Task: estimate the ML model of an optimally tuned hybrid with spin-orbit coupling result for cubic As2 O7 Sr2 (space group I-43m, #217).
Answer: estimated band gap 7.24 eV

Q: What does ML-HSEsol give for orthorhombic Al1 Bi1 H3 In2 P3 (space group Cmc2_1, #36)?
A: The estimated band gap is 1.67 eV.

Task: estimate the ML-G0W0 with spin-orbit coupling result for tetragonal Al1 In1 S2 (space group P-42m, #111).
Answer: estimated band gap 1.56 eV

Task: estimate the ML-HSE06 result for tetragonal F6 Hg1 Mg2 (space group P4_2/mnm, #136).
Answer: estimated band gap 5.01 eV

Task: estimate the ML-HSE06 result for tetragonal Bi1 O1 Ti1 V1 (space group P4/nmm, #129).
Answer: estimated band gap 0.00 eV

Q: What does ML-GW (G0W0 from r²SCAN) give for triclinic As5 In5 P4 Sb4 Sr12 (space group P1, #1)?
A: The estimated band gap is 1.48 eV.

Q: What does ML-HSE06 give for monoclinic Ca4 Ge1 S5 (space group C2/m, #12)?
A: The estimated band gap is 3.01 eV.

Q: What does ML-HSE06 give for tetragonal Cl6 Cs2 Ni1 Tl1 (space group P4/mmm, #123)?
A: The estimated band gap is 0.00 eV.

Q: What does ML-HSE06 give for trigonal Bi3 P3 S8 W4 (space group P3, #143)?
A: The estimated band gap is 0.78 eV.

Task: estimate the ML-DD-RSH-CAM with spin-orbit coupling result for SnMo2O8 (space group C2).
Answer: estimated band gap 5.38 eV

Q: What does ML-HSE06 give for Mg7NiFe6O14 (space group R-3)?
A: The estimated band gap is 2.82 eV.

Q: What does ML-HSE06 give for C16H34N6O4Te2 (space group P-1)?
A: The estimated band gap is 3.93 eV.

Q: What does ML-HSE06 give for monoclinic Ca1 N2 Nb2 O4 Sr1 (space group P2_1, #4)?
A: The estimated band gap is 2.61 eV.

Task: estimate the ML-HSE06 result for monoclinic C10 Li12 Mn1 N6 O2 Se2 (space group P2_1/c, #14).
Answer: estimated band gap 3.59 eV

Task: estimate the ML-HSE06 result for Ca3Eu3NbTe6S6 (space group P4mm).
Answer: estimated band gap 0.00 eV

Task: estimate the ML-GW (G0W0 from r²SCAN) result for K3Tm(AsO4)2 (space group P21/m) (remark: 4f levels left out).
Answer: estimated band gap 7.20 eV

Task: estimate the ML-HSE06 result for cubic Al1 Mg1 Sb1 Ti1 (space group F-43m, #216).
Answer: estimated band gap 0.00 eV

Task: estimate the ML-HSE06 result for TmCoSi2 (space group Cmcm) (remark: 4f levels left out).
Answer: estimated band gap 0.00 eV

Q: What does ML-HSE06 give for Ce3TeO8 (space group P63mc)?
A: The estimated band gap is 1.81 eV.

Task: estimate the ML-HSE06 result for rhombohedral Li1 Ni2 Rb1 Te12 Ti4 (space group R3, #146).
Answer: estimated band gap 0.04 eV

Q: What does ML-HSE06 give for orthorhombic Ga2 N4 Sr5 (space group Cmce, #64)?
A: The estimated band gap is 0.00 eV.

Task: estimate the ML-DD-r²SCANH with spin-orbit coupling result for monoclinic Ca1 Nb2 O6 (space group C2/c, #15).
Answer: estimated band gap 5.80 eV

Q: What does ML-HSEsol give for cubic Cs1 Ge26 Te27 (space group Fm-3m, #225)?
A: The estimated band gap is 0.00 eV.

Task: estimate the ML-HSE06 result for ZnAlSbTe (space group Pca21).
Answer: estimated band gap 2.18 eV